Predictions of a model fitted to DFT for materials that may not exist:

[ML-HSE06+D3] MnW17S36 in Amm2, #38: predicted band gap = 0.15 eV
[ML-DFT (r2SCAN)] non-crystalline Si0.65B0.22Lu0.13Ox (remark: a learned potential made the glass): static dielectric constant = 4.88
[ML-r²SCAN+rVV10] As8Se9S3 in P-1, #2: formation energy = -0.11 eV per atom
[ML-r²SCAN with hybrid band edges] film of a-Ge0.9P0.1O2.05 on GaN (remark: a learned potential made the glass; this method failed a lab check): electron barrier = 1.19 eV
[ML-r²SCAN+rVV10] SnIBr3 in Immm, (011) surface: surface energy = 0.09 J/m²
[ML-hybrid DFT (HSE06)] Li5AgSe3 in C2/c, #15, antisite silver on the selenium sublattice (remark: further charges may be stable): transition level above valence band (+1/0) = 1.74 eV
[ML-DFT (r2SCAN)] Sr2Pt2In3 in C2/m: predicted band gap = 0.00 eV
[ML-RPBE] (1 1 2)-oriented ZrRh2NiSb2 surface in P-4m2, #115: adsorption energy of CO by RPBE = -1.68 eV
[ML-DFT (r2SCAN)] (0 1 0)-oriented La2AgSe surface in Cmcm, #63: work function = 2.62 eV
[ML-r²SCAN+rVV10] Sc2AgZn3 in Cm, #8, neutral zinc vacancy, Zn-rich regime: formation energy = 1.47 eV
[ML-r²SCAN+rVV10] GaAl3Sb4 in I-42m, #121: formation energy = -0.23 eV per atom
[ML-r²SCAN+rVV10] Sr2ErHfSe5 in Cmc2_1, #36: bulk modulus = 54 GPa
[ML-DFT (r2SCAN)] NbN/Si (001) interface: interface energy = 0.56 J/m²
[ML-DFT (r2SCAN)] crystalline VTaN2 on amorphous ZrO2 (remark: a learned potential made the glass; this method failed a lab check): effective work function = 3.65 eV
[ML-r²SCAN+rVV10] Y2CuSi in R3m: plasma frequency = 2.56 eV
[ML-r²SCAN+rVV10] Zn2CdTe3Se2S2 in Cc, #9: mean lattice thermal conductivity with one isotope of each element at 300 K by the Boltzmann equation in r2SCAN = 1.54 W/(m K)
[ML-DFT (r2SCAN)] (0 1 0)-oriented BaCa2Ag surface in Cmcm, #63: work function = 2.40 eV
[ML-DFT (r2SCAN)] (2 1 1)-oriented Heusler Rh2NiSn surface: work function = 4.43 eV
[ML-r²SCAN+U] (0 1 0)-oriented Cs2NiInO4 surface in Cmc2_1, #36, from the bulk band edges: ionization potential = 3.33 eV
[ML-DFT (r2SCAN)] KNaPbF6 in P-31c, #163: bulk modulus = 24.9 GPa
[ML-DFT (r2SCAN)] CaSi(BO3)2 in C2, #5: static dielectric constant = 7.1
[ML-r²SCAN+rVV10 with HSE06 band edges] P-3m1 Sb2Te(0001) on P2/c InTaO4(010) (remark: this method failed a lab check): electron barrier = 2.18 eV
[an ML model of a dielectric-dependent hybrid + SOC] LaAl0.5Sc0.5O3/BiScO3 on LaInO3(001) (remark: this method failed a lab check): hole barrier from the first layer into the second = -0.75 eV
[ML-DFT (r2SCAN)] HfSi/In2AsP (001) interface: interface energy = 0.62 J/m²
[ML-r²SCAN+rVV10 with HSE06 band edges] Sr2ZnBiAs in Cmc2_1, #36, antisite strontium on the zinc sublattice, in the growth regime where the defect forms most readily (remark: further charges may be stable): formation energy with Fermi level in mid gap = 1.58 eV
[ML-r²SCAN+U] Zn3Cr4(AsO4)6 in P-1, #2: shear modulus = 66 GPa
[an ML model of a dielectric-dependent hybrid + SOC] interface of Y0.5Bi0.5Al0.25In0.75O3 with PbZrO3 on La0.5Bi0.5ScO3(001) (remark: this method failed a lab check): hole barrier from the first layer into the second = -0.02 eV
[ML-r²SCAN+rVV10] SrZnF4 in Cmc2_1, #36: static dielectric constant = 11.5
[ML-r²SCAN+rVV10 with HSE06 band edges] Al (111) (Fm-3m)/SrZrO3 (010) (Pnma) (remark: this method failed a lab check): electron barrier = 1.14 eV
[ML-DFT (r2SCAN)] SrCdB5O9Cl·H2O in P1, #1: static dielectric constant = 9.0
[ML-DFT (r2SCAN)] Ag3Hg3Al in P6_3/m, #176: plasma frequency = 6.19 eV
[ML-r²SCAN+rVV10 with HSE06 band edges] TaO2 (100) (P4_2/mnm)/SrF2 (111) (Fm-3m) (remark: this method failed a lab check): electron barrier = 2.15 eV